Q: What does ML-r2SCAN meta-GGA give for B2WO6 (space group P-31m)?
A: The hole mass is 1.6 m_e.

Q: What does ML-r2SCAN+rVV10 give for gadolinium iodide (GdI3) (space group Cmcm)?
A: The hole mass is 0.9 m_e.

Task: estimate the ML-r2SCAN meta-GGA result for AlKCs2H6 (space group Fm-3m).
Answer: hole mass 1.4 m_e

Task: estimate the ML-r2SCAN meta-GGA result for CoZnNa2O4 (space group P2/c).
Answer: hole mass 3 m_e

Task: estimate the ML-r2SCAN meta-GGA result for Cs2Tl2Cd2Sn3I14 (space group P2).
Answer: hole mass 0.6 m_e

Task: estimate the ML-r2SCAN+rVV10 result for Li3TaTe4 (space group I-42m).
Answer: hole mass 1.0 m_e

Task: estimate the ML-r2SCAN+rVV10 result for ZrBi2O5 (space group P2).
Answer: hole mass 2.0 m_e

Task: estimate the ML-r2SCAN+rVV10 result for Bi2TlAl2Rb3 (space group Pm).
Answer: hole mass 0.5 m_e

Task: estimate the ML-r2SCAN+rVV10 result for MgP2N4 (space group I-4).
Answer: hole mass 2.0 m_e

Q: What does ML-r2SCAN+U give for K16Ni2Hg9F42 (space group P21/c)?
A: The hole mass is 6 m_e.

Task: estimate the ML-r2SCAN+rVV10 result for BiMgTeI3 (space group P3m1).
Answer: hole mass 1.3 m_e

Q: What does ML-r2SCAN meta-GGA give for CsP3O8 (space group P-3)?
A: The hole mass is 4 m_e.